Values estimated by a neural network for possibly hypothetical materials (not first-principles results):

- C3H3O3N3 (space group C2/c), (20-1) surface, from the bulk band edges: ML-DFT-r2SCAN ionization potential 7.36 eV
- junction between AgTa₀.₂₅Nb₀.₇₅O₃ and calcium stannate, (001) orientation, at the in-plane lattice constant of SrTiO₃: an ML model of a dielectric-dependent hybrid+SOC (remark: this method failed a lab check) hole barrier from the first layer into the second 1.58 eV
- SrCu2S2 (space group Fddd): ML-DFT-r2SCAN shear modulus 29.4 GPa
- La₀.₉Sr₀.₁O₁.₄₅/SiGe heterojunction: ML-r2SCAN with hybrid band edges (remark: a learned potential made the glass; this method failed a lab check) electron barrier 2.07 eV
- Rb₂Po₅ (space group No. 12): ML-DFT-HSE06 estimated band gap 0.16 eV
- ruthenium(101̄1)/WSi₂N₄ monolayer junction: ML-r2SCAN+rVV10 unrelaxed work of separation 0.61 J/m²
- AlInTe₃ (space group No. 162), (101̄2) surface plane: ML-r2SCAN+rVV10 surface energy 0.28 J/m²
- C₁₆H₁₀Br₂O₃ (space group No. 2): ML-r2SCAN+rVV10 formation energy -0.12 eV per atom